Estimates, from a fitted model

For each compound: ML-estimated band gap [eV]; ML-estimated atomic volume [Å³]; ML-estimated static dielectric constant ε(0); ML-estimated melting temperature [kelvin]
La₄Ti₃S₆O₆ = 1.7 17.18 43.0 1717
Pb₀.₂Sr₀.₈CoSO = 1.3 17.53 15.5 1597
InMoN₂.₉₅O₀.₀₅ = 1.8 14.17 19.3 1402
K₂Hg(GeSe₃)₂ = 2.1 29.0 11.0 823
Rb₂PtBr₆ = 1.8 31.6 6.5 797
SrCdSnS₄ = 2.6 25.8 10.5 1261
Hf₀.₂Zr₀.₈Se₂ = 1.0 25.0 40.2 1588
Zn₂Fe₄CoS₉ = 0.61 17.67 15.8 1363